Estimated by a model fitted to DFT

{"formula": "Ba2HfS4(001) (I4/mmm) grown on terbium vanadate (110) (I41/amd)", "xc": "ML-r²SCAN+rVV10", "ideal work of separation (W_sep) [J/m2]": 0.61}
{"formula": "V2GaC(0001) (P63/mmc) grown on gallium antimonide (110) (F-43m)", "xc": "ML-r²SCAN+rVV10", "remark": "this method failed a lab check: work of separation", "ideal work of separation (W_sep) [J/m2]": 2.81}
{"formula": "CaTi2O4(010) (Cmcm) grown on strontium carbonate (001) (Pnma)", "xc": "ML-r²SCAN+rVV10", "remark": "this method failed a lab check: work of separation", "ideal work of separation (W_sep) [J/m2]": 1.28}
{"formula": "I41md NbP(103) on Pm-3m ZrRu(100)", "xc": "ML-r²SCAN+rVV10", "ideal work of separation (W_sep) [J/m2]": 4.1}
{"formula": "LaZn5(0001) (P6/mmm) grown on Co2MnGe(100) (Fm-3m)", "xc": "ML-r²SCAN+rVV10", "ideal work of separation (W_sep) [J/m2]": 3.71}
{"formula": "HoMg(110) (Pm-3m) grown on CaGeN2(001) (I-42d)", "xc": "ML-r²SCAN+rVV10", "remark": "this method failed a lab check: work of separation", "ideal work of separation (W_sep) [J/m2]": 2.6}
{"formula": "Sm2O2Te(102) (I4/mmm) grown on bismuth triiodide (01-12) (R-3)", "xc": "ML-r²SCAN+rVV10", "ideal work of separation (W_sep) [J/m2]": 0.48}
{"formula": "ruthenium(0001) (P63/mmc) grown on copper gallium sulfide (110) (I-42d)", "xc": "ML-r²SCAN+rVV10", "remark": "this method failed a lab check: work of separation", "ideal work of separation (W_sep) [J/m2]": 2.28}
{"formula": "terbium vanadate (110) (I41/amd) grown on gallium nitride (10-10) (P63mc)", "xc": "ML-r²SCAN+rVV10", "ideal work of separation (W_sep) [J/m2]": 1.08}
{"formula": "P4/nmm NdSF(001) on Fm-3m RbF(100)", "xc": "ML-r²SCAN+rVV10", "ideal work of separation (W_sep) [J/m2]": 0.45}
{"formula": "Fd-3m YNi2(110) on Fd-3m MgCu2(100)", "xc": "ML-r²SCAN+rVV10", "ideal work of separation (W_sep) [J/m2]": 2.92}
{"formula": "P63/mmc Hf(10-11) on P63/mmc Ti2GaN(0001)", "xc": "ML-r²SCAN+rVV10", "ideal work of separation (W_sep) [J/m2]": 4.15}